formula, space group, theory, elastic modulus [GPa]
Cu7MgCr8O32, P-1, ML-r2SCAN+U, 82
Al3 Ru8 Sn5, No. 2, ML-r²SCAN, 254